Within ML-r2SCAN+rVV10, a neutral cesium vacancy in monoclinic Cs2Ge2S5 (space group C2/c) (Cs-rich) is found to have a formation energy of 4.53 eV.
A neutral oxygen vacancy in monoclinic K4MnO3 (space group Cc) (O-rich) was studied in ML-r2SCAN+U, where its formation energy equals 4.75 eV.
Within ML-r²SCAN, a neutral fluorine vacancy in hexagonal Rb2TiF6 (space group P63mc) (F-rich) is found to have a formation energy of 5.36 eV.
Within ML-r²SCAN, a neutral gallium vacancy in tetragonal CoGa2Se4 (space group I-4) (Ga-rich) is found to have a formation energy of 3.52 eV.
A neutral selenium vacancy in triclinic LiBe4InAgBSe8 (space group P-1) (Se-rich) was studied in ML-HSE, where its formation energy equals 2.34 eV.
Within ML-r²SCAN, a neutral Zr vacancy in Be4ZrN4 (space group I422) (Zr-rich) is found to have a formation energy of 9.58 eV.
A neutral oxygen vacancy in orthorhombic Li2ZrTeO6 (space group Pnn2) (O-rich) was studied in ML-r²SCAN, where its formation energy equals 2.82 eV.
Within ML-r2SCAN+rVV10, a neutral iodine vacancy in tetragonal Cs8PdI6 (space group I4/mmm) (I-rich) is found to have a formation energy of 3.54 eV.
A neutral oxygen vacancy in monoclinic Na3RhO4 (space group P2/c) (O-rich) was studied in ML-r2SCAN+U, where its formation energy equals 2.04 eV.
Within ML-r²SCAN, a neutral molybdenum vacancy in tetragonal MoRhPt2 (space group I-4m2) (Mo-rich) is found to have a formation energy of 1.67 eV.
Within ML-r²SCAN, a neutral tungsten vacancy in cubic K2W3S4 (space group Pm-3m) (W-rich) is found to have a formation energy of 1.53 eV.
A neutral oxygen vacancy in rhombohedral K2VTe3O12 (space group R-3m) (O-rich) was studied in ML-r2SCAN+U, where its formation energy equals 1.96 eV.
A neutral nitrogen vacancy in trigonal Er2NBr2 (space group P-3m1) (N-rich) was studied in ML-r²SCAN, where its formation energy equals 4.64 eV.
Within ML-r²SCAN, a neutral S vacancy in Zn4BeS5 (space group I-4m2) (S-rich) is found to have a formation energy of 3.76 eV.
Within ML-r²SCAN, a neutral silver vacancy in orthorhombic Ag3SbTe4 (space group Pmn21) (Ag-rich) is found to have a formation energy of 0.36 eV.
Within ML-r2SCAN+rVV10, a neutral silver vacancy in trigonal Na2AgLa3Se6 (space group P-31m) (Ag-rich) is found to have a formation energy of 0.98 eV.